- orthorhombic Ca(N3)2 (calcium azide) in Fddd, C incorporated on the N sublattice: ML-r2SCAN with HSE06 band edges (remark: further charges may be stable) donor level (+/0) above Ev 1.01 eV
- trigonal MgCd7O8 in P3m1, N incorporated on the O sublattice: ML-hybrid DFT (HSE06) (remark: further charges may be stable) donor level (+/0) above Ev 0.56 eV
- Ga27As26N in P1, interstitial H: ML-hybrid DFT (HSE06) (remark: further charges may be stable) donor level (+/0) above Ev 1.00 eV
- orthorhombic Zn2SnO4 (zinc orthostannate) in Cmmm, F incorporated on the O sublattice: ML-r2SCAN with HSE06 band edges (remark: further charges may be stable) donor level (+/0) above Ev 2.45 eV
- Mg2Al2Te2Se3 in P-3m1, interstitial Mg: ML-DD-RSH-CAM (remark: further charges may be stable) donor level (+/0) above Ev 2.43 eV
- Mg2AlGa2PN6 in Pmn21, B on N's site: ML-r2SCAN with HSE06 band edges (remark: further charges may be stable) donor level (+/0) above Ev 1.32 eV
- monoclinic BaTiO3 (BTO) in Cm, O interstitial: ML-hybrid DFT (HSE06) (remark: further charges may be stable) donor level (+/0) above Ev 0.86 eV
- cubic ZnGa2O4 (zinc gallate) in Fd-3m, N incorporated on the O sublattice: ML-r2SCAN with HSE06 band edges (remark: further charges may be stable) donor level (+/0) above Ev 1.31 eV
- ZnAl2O4 in Fd-3m, Fe on Zn's site: ML-DD-RSH-CAM (remark: further charges may be stable) donor level (+/0) above Ev 4.53 eV
- Ag4TiO4 in P42/n, O vacancy: ML-DD-RSH-CAM (remark: further charges may be stable) donor level (+/0) above Ev 1.18 eV
- monoclinic Si2OS3 in C2, Cr incorporated on the Si sublattice: ML-r2SCAN with HSE06 band edges (remark: further charges may be stable) donor level (+/0) above Ev 0.72 eV
- orthorhombic MgCdSe2 in Pmn21, antisite Cd on the Se sublattice: ML-hybrid DFT (HSE06) (remark: further charges may be stable) donor level (+/0) above Ev 1.83 eV
- rhombohedral Ca3PbS4 in R-3m, H incorporated on the S sublattice: ML-hybrid DFT (HSE06) (remark: further charges may be stable) donor level (+/0) above Ev 1.60 eV
- trigonal BiGaTeO6 in P312, Cr incorporated on the Ga sublattice: ML-r2SCAN with HSE06 band edges (remark: further charges may be stable) donor level (+/0) above Ev 0.90 eV
- tetragonal Cu2MgGeTe4 in I-42m, Sc incorporated on the Mg sublattice: ML-hybrid DFT (HSE06) (remark: further charges may be stable) donor level (+/0) above Ev 0.85 eV
- orthorhombic SrSc2O4 (strontium scandate) in Pnma, Hf incorporated on the Sc sublattice: ML-DD-RSH-CAM (remark: further charges may be stable) donor level (+/0) above Ev 6.15 eV